Neural-network predictions for materials that may not exist (not first-principles results):

## HfAl4Fe3H6Pd2 (space group P-1)
ML-DFT-r2SCAN results
ε″ (interband, 3 eV): 14.0